Estimated by a model fitted to DFT

surrogate r2SCAN+rVV10 gives cubic MgPd(110)/hexagonal LaGa₂(0001) a work of separation of 2.33 J/m².
surrogate r2SCAN+rVV10 predicts that orthorhombic CaAg(111)/rock-salt LiH(100) (remark: this method failed a lab check: work of separation) has a work of separation of 0.43 J/m².
surrogate r2SCAN+rVV10 predicts that cubic BaF₂(110)/monoclinic LaTaO₄(001) has a work of separation of 0.89 J/m².
surrogate r2SCAN+rVV10 gives cubic SrHg(110)/orthorhombic K₂PtS₂(011) (remark: this method failed a lab check: work of separation) a work of separation of 0.54 J/m².
surrogate r2SCAN+rVV10 gives rhombohedral As(0001)/hexagonal ZnO(0001)A (remark: this method failed a lab check: work of separation) a work of separation of 0.68 J/m².
surrogate r2SCAN+rVV10 gives hexagonal YB₂(10-11)/γ′-Cu₃Al(001) a work of separation of 2.58 J/m².
surrogate r2SCAN+rVV10 gives antiperovskite Ti₃InN(100)/cubic HfRu(100) a work of separation of 4.4 J/m².
surrogate r2SCAN+rVV10 predicts that hexagonal Si₃N₄(0001)/rhombohedral CdCl₂(0001) has a work of separation of 0.33 J/m².
surrogate r2SCAN+rVV10 gives tetragonal SrNb₄O₆(001)/cubic YPd₃(111) a work of separation of 1.53 J/m².
surrogate r2SCAN+rVV10 gives trigonal Ta₂C(10-10)/hexagonal Hf₅Si₃(0001) a work of separation of 4.95 J/m².
surrogate r2SCAN+rVV10 gives orthorhombic Sr₂In₂O₅(100)/cubic LiBr(100) a work of separation of 1.03 J/m².
surrogate r2SCAN+rVV10 gives cubic TiRu(100)/cubic GaP(110) (remark: this method failed a lab check: work of separation) a work of separation of 3.09 J/m².
surrogate r2SCAN+rVV10 predicts that orthorhombic CoGe₂(111)/L10 MnPt(110) has a work of separation of 2.96 J/m².
surrogate r2SCAN+rVV10 predicts that monoclinic ZrTe₃(001)/ε-GaSe(0001) (remark: this method failed a lab check: work of separation) has a work of separation of 0.22 J/m².
surrogate r2SCAN+rVV10 gives Fm-3m Cu(100) on C2/m Nb6C5(11-1) a work of separation of 3.16 J/m².
surrogate r2SCAN+rVV10 gives P4/mmm MnPd(110) on P42/mnm GeO2(100) (remark: this method failed a lab check: work of separation) a work of separation of 1.55 J/m².